{"formula": "Nb2TeO8", "sg": "C2/m", "xc": "ML-HSE", "electronic permittivity": 4.25}